1. orthorhombic K$_2$AuTaS$_4$ in Fddd: ML-r²SCAN+rVV10 m*$_{DOS}$,h 2.25 m₀
2. orthorhombic Ca$_2$Mg$_3$Sn$_5$O$_{15}$ in Pccn: ML-r²SCAN+U m*$_{DOS}$,h 7.9 m₀